Estimates for ideal, clean interfaces

* TiAl(101)/ZrO₂(1̄11) (baddeleyite structure): ML-r2SCAN+rVV10 (remark: this method failed a lab check: a work of adhesion's change between two substrates) work of separation 1.62 J/m²
* I4/mmm Pt2Si(112) on Cmcm InVO4(001): ML-r2SCAN+rVV10 (remark: this method failed a lab check: work of separation) work of separation 1.93 J/m²
* tetragonal ZrH₂(101)/anosovite-type Ta₃N₅(001) interface: ML-r2SCAN+rVV10 (remark: this method failed a lab check: work of separation) work of separation 1.78 J/m²
* face-centered cubic Ag(100)/cotunnite-type BaH₂(100) interface: ML-r2SCAN+rVV10 (remark: this method failed a lab check: work of separation) work of separation 1.11 J/m²
* cubic BaS(100)/orthorhombic Te₂SO₇(010) interface: ML-r2SCAN+rVV10 work of separation 0.21 J/m²
* cubic ScS(100)/ferroelectric orthorhombic HfO₂(100) interface: ML-r2SCAN+rVV10 (remark: this method failed a lab check: work of separation) work of separation 1.73 J/m²
* Pnma IrSi(011) on Fm-3m SrCl2(111): ML-r2SCAN+rVV10 (remark: this method failed a lab check: work of separation) work of separation 0.35 J/m²
* Fm-3m Au(111) on Pnma SrCO3(001): ML-r2SCAN+rVV10 (remark: this method failed a lab check: work of separation) work of separation 0.49 J/m²
* orthorhombic Ag₂SO₄(011)/antifluorite K₂Te(110) interface: ML-r2SCAN+rVV10 work of separation 1.14 J/m²
* hexagonal WC(101̄0)/tetragonal LaOBr(001) interface: ML-r2SCAN+rVV10 (remark: this method failed a lab check: work of separation) work of separation 0.25 J/m²
* tetragonal PbClF(001)/rhombohedral RbLuS₂(0001) interface: ML-r2SCAN+rVV10 work of separation 0.21 J/m²
* body-centered cubic Li(100)/orthorhombic BaBr₂(100) interface: ML-r2SCAN+rVV10 (remark: this method failed a lab check: work of separation) work of separation 0.42 J/m²
* cubic Nb₃Ge(111)/cubic RbI(100) interface: ML-r2SCAN+rVV10 (remark: this method failed a lab check: work of separation) work of separation 0.55 J/m²
* trigonal PtSe₂(0001)/trigonal CaO₂H₂(0001) interface: ML-r2SCAN+rVV10 (remark: this method failed a lab check: work of separation) work of separation 0.33 J/m²
* tetragonal Ba₄Sb₂O(101)/hexagonal CdS(112̄0) interface: ML-r2SCAN+rVV10 work of separation 0.84 J/m²
* hexagonal WC(101̄0)/rhombohedral RbDyS₂(0001) interface: ML-r2SCAN+rVV10 (remark: this method failed a lab check: work of separation) work of separation 0.39 J/m²